# Neural-network predictions for real and hypothetical materials (not first-principles results)

At the ML-r2SCAN meta-GGA level, Zr2TaVNi2Rh2 [P4/mmm] shows a bulk modulus (K) of 181 GPa. At the ML-r2SCAN meta-GGA level, monoclinic LaGe₂As₂Pd₁₀ [P2₁/c, monoclinic] shows a bulk modulus (K) of 140 GPa. At the ML-r2SCAN meta-GGA level, monoclinic S₂Ti₂Sn [C2/c, monoclinic] shows a bulk modulus (K) of 73 GPa. At the ML-r2SCAN+rVV10 level, rhombohedral Ag₃TaBa₃Se₉O [R3m, rhombohedral] shows a bulk modulus (K) of 32 GPa.